ML estimates for known or invented materials (not calculations)

We ran ML-DFT (r2SCAN) on a CaBi10O10Se6(10-1) slab (P2_1/m) (from the bulk band edges) and found that its E_vac − E_VBM is 4.76 eV.
When PdSe(110) (P4_2/mbc) covered by ScAl3C3(0001) (P6_3/mmc) is calculated with ML-r²SCAN+rVV10 (remark: this method failed a lab check), the work of separation is 2.09 J m-2.
We ran ML-r²SCAN+rVV10 on Mn and Ca on each other's sites in CaMn2Sb2 (P-3m1) (charge: 0) and found that its E_f (close antisite pair) is 2.29 eV.
We ran an ML model of the study of adsorption in HSE06+D4 (starting from r²SCAN's structures) on the (010) surface of Al6Ca5 (C2/c) and found that its energy of adsorption of nitrogen from D4-corrected HSE06 is -1.68 eV.
We ran ML-DFT (r2SCAN) on Ca8CeCu2SiRh (R-3m) and found that its G-modulus is 16.8 GPa.
When HoMo3B7 (Pnma) is calculated with ML-DFT (r2SCAN), the formation energy is -0.57 eV atom⁻¹.
When a neutral Cu vacancy (VCu) in Ni3IrCu2 (Fddd) (Cu-rich regime) is calculated with ML-DFT (r2SCAN), the energy of formation is 1.34 eV.
When Rh(111) in contact with ZrO2(−111) (baddeleyite type) is calculated with ML-r²SCAN+rVV10 with HSE06 band edges, the Schottky barrier height for electrons is 2.03 eV.
We ran ML-hybrid DFT (HSE06) on Se-site As (AsSe) in Y2Se3 (Fddd) (remark: further charges may be stable) and found that its acceptor ionization energy (0/-) is 0.84 eV.
We ran ML-DFT (r2SCAN) on (Li,La)Ox-inserted amorphous SiO2/HfO2 (inserted cations: 75% Li, 25% La) (remark: a learned potential made the glass; this method failed a lab check; the HfO2 is largely crystalline) and found that its threshold voltage shift is -0.836 V.
When melt-quenched amorphous As34Ge37Se29 is calculated with ML-r²SCAN+D3 (remark: a learned potential made the glass), the ΔE_form is -0.01 eV atom⁻¹.
We ran ML-DFT (r2SCAN) on Ir and Ta on each other's sites in TaIr2 (Cmcm) (charge: 0) and found that its E_f (close antisite pair) is 2.24 eV.
We ran ML-r²SCAN+D4 on a PtSe2(001) slab (Pbca) and found that its E_vac − E_VBM is 5.18 eV.
We ran ML-hybrid DFT (HSE06) on S-site N (NS) in Ag2Al2SeS3 (C2) (remark: further charges may be stable) and found that its acceptor ionization energy (0/-) is 0.61 eV.
When a two-layer MnAs2Se4 slab is calculated with ML-r²SCAN+rVV10 (remark: this method failed a lab check), the work of separation is 0.307 J m-2.
When a K3La4Gd2H6O6(111) slab (Amm2) is calculated with ML-DFT (r2SCAN), the surface energy per unit area is 0.52 J m-2.